Estimated by a model fitted to DFT

hexagonal TiSe(10-10)/bcc Na(110) junction | ML-predicted r²SCAN+rVV10 | work of separation 0.76 J m⁻²